# Output of a DFT surrogate

According to ML-r2SCAN meta-GGA, amorphous ZrO2 covered by NbIr (remark: a learned potential made the glass) has an unrelaxed work of adhesion of 3.50 J/m2.
At the ML-r2SCAN meta-GGA level, ZrPb on amorphous Al2O3 (remark: a learned potential made the glass) shows an unrelaxed work of adhesion of 0.69 J/m2.
At the ML-r2SCAN meta-GGA level, amorphous HfO2 covered by Cu3Au, interfacial oxygen 2 nm⁻² (remark: a learned potential made the glass) shows an unrelaxed work of adhesion of 2.06 J/m2.
At the ML-r2SCAN meta-GGA level, crystalline Nb3HfN4 on amorphous ZrO2 with 2 O/nm² between them (remark: a learned potential made the glass) shows an unrelaxed work of adhesion of 4.14 J/m2.
According to ML-r2SCAN meta-GGA, crystalline Hf3AlN4 on amorphous ZrO2 (remark: a learned potential made the glass) has an unrelaxed work of adhesion of 2.23 J/m2.
According to ML-r2SCAN meta-GGA, amorphous ZrO2 covered by CaTc (remark: a learned potential made the glass) has an unrelaxed work of adhesion of 3.05 J/m2.
According to ML-r2SCAN meta-GGA, amorphous HfSiO4 covered by crystalline Hf3MoC4 (remark: a learned potential made the glass) has an unrelaxed work of adhesion of 1.33 J/m2.
According to ML-r2SCAN meta-GGA, crystalline Ti3WN4 on amorphous Al2O3 (remark: a learned potential made the glass) has an unrelaxed work of adhesion of 1.40 J/m2.
At the ML-r2SCAN meta-GGA level, crystalline Hf3WC4 on amorphous HfO2 (remark: a learned potential made the glass) shows an unrelaxed work of adhesion of 2.05 J/m2.
At the ML-r2SCAN meta-GGA level, amorphous Al2O3 covered by crystalline HfTi (remark: a learned potential made the glass) shows an unrelaxed work of adhesion of 4.25 J/m2.
According to ML-r2SCAN meta-GGA, CdTa on amorphous ZrO2 with 4.5 O/nm² between them (remark: a learned potential made the glass) has an unrelaxed work of adhesion of 2.74 J/m2.
According to ML-r2SCAN meta-GGA, amorphous ZrO2 covered by crystalline MoCuN2 (remark: a learned potential made the glass) has an unrelaxed work of adhesion of 1.87 J/m2.
At the ML-r2SCAN meta-GGA level, amorphous HfO2 covered by crystalline Ti3HfC4 (remark: a learned potential made the glass) shows an unrelaxed work of adhesion of 1.82 J/m2.
According to ML-r2SCAN meta-GGA, ZrSi3 on amorphous ZrO2 with 7 O/nm² between them (remark: a learned potential made the glass) has an unrelaxed work of adhesion of 2.97 J/m2.
According to ML-r2SCAN meta-GGA, Pt3Sr on amorphous HfSiO4 with 4.5 O/nm² between them (remark: a learned potential made the glass) has an unrelaxed work of adhesion of 1.87 J/m2.
According to ML-r2SCAN meta-GGA, amorphous SiO2 covered by AuGa (remark: a learned potential made the glass) has an unrelaxed work of adhesion of 0.15 J/m2.
According to ML-r2SCAN meta-GGA, amorphous SiO2 covered by crystalline Hf (remark: a learned potential made the glass) has an unrelaxed work of adhesion of 3.34 J/m2.
According to ML-r2SCAN meta-GGA, Mo3Ta on amorphous HfSiO4 (remark: a learned potential made the glass) has an unrelaxed work of adhesion of 1.87 J/m2.
According to ML-r2SCAN meta-GGA, amorphous Al2O3 covered by crystalline IrPd, interfacial oxygen 2 nm⁻² (remark: a learned potential made the glass) has an unrelaxed work of adhesion of 1.46 J/m2.
At the ML-r2SCAN meta-GGA level, amorphous ZrO2 covered by Cr3Ta (remark: a learned potential made the glass) shows an unrelaxed work of adhesion of 3.41 J/m2.
According to ML-r2SCAN meta-GGA, amorphous HfSiO4 covered by Ba3Ta (remark: a learned potential made the glass) has an unrelaxed work of adhesion of 2.58 J/m2.
According to ML-r2SCAN meta-GGA, amorphous ZrO2 covered by Ir3Ca (remark: a learned potential made the glass) has an unrelaxed work of adhesion of 2.69 J/m2.
At the ML-r2SCAN meta-GGA level, amorphous HfO2 covered by largely disordered CdPt (remark: a learned potential made the glass) shows an unrelaxed work of adhesion of 1.41 J/m2.
At the ML-r2SCAN meta-GGA level, crystalline Al3Ir on amorphous HfSiO4 (remark: a learned potential made the glass) shows an unrelaxed work of adhesion of 1.52 J/m2.